Approximate values: calculated results with some random noise added.

Using approximate r2SCAN meta-GGA, we find that the migration barrier (in all three dimensions) for vacancy-assisted diffusion of substitutional Zn on Pt sites in Pt is 1.48 eV.
As for Ga on Hf's site next to Sc on Hf's site in HfZrO4 (Pc, an ordered alloy) (remark: the host may rearrange around Ga_Hf–Sc_Hf(0)), the transition level above valence band (0/-2) with approximate HSE06 hybrid DFT comes out at about 1.0 eV.
Approximate r²SCAN (VASP, relaxed) predicts the segregation energy from the bulk for the Ga-on-Si defect in atomic layer 2 (site 1, next to 4 Si atoms) of the Si/amorphous Ti0.50Si0.50 junction, sample 23 to be -0.5 eV.
According to approximate r2SCAN meta-GGA, the binding energy (positive if they attract) (Al_Zn(+1) + v_Zn(-1) → Al_Zn–v_Zn(0)) for a complex of an Al-for-Zn substitution and a Zn vacancy defect in ZnO (zinc oxide) equals 1.20 eV.
Approximate HSE06 hybrid DFT puts the binding energy (positive if they attract) (between neutral defects) for a complex of an O vacancy defect and H at an interstitial site in sinoite (Si2N2O) (remark: the atom fills the vacancy) at 1.46 eV.
If you need the segregation energy (from the interior of GaAs) for the Li interstitial at the interface between GaAs and the Ge(110) substrate (2D concentration of 1.46×10¹⁴ atoms per cm²), approximate HSE06 hybrid DFT gives about -0.14 eV.
The approximate HSE06 hybrid DFT value of the migration barrier (along [0 0 1]) for Zr(i) diffusion in α-quartz GeO2 (charge state +2) (remark: At the highest saddle the closed shell isn't the lowest electronic state) is about 2.8 eV.
Question: For Al in place of Ge or Si at the interface of Ge on Si(110) (1.59×10¹⁴ per cm²), what is the energy relative to the main interface site (in place of Si, in the second atomic layer of Si) in approximate r2SCAN meta-GGA? Answer: about 0.42 eV.
With the approximate HSE06 hybrid DFT functional, the migration barrier (along [0 0 1]) for P(i) diffusion in α-quartz SiO2 (charge state -1) works out to about 1.83 eV.
Within approximate r²SCAN+rVV10 with HSE06 band edges, the hole barrier from the lower sheet into the upper for a vertical Cu2WS4/Bi2Se3 heterostructure of monolayers (remark: this method failed a lab check: barrier for holes) comes to about -0.04 eV.
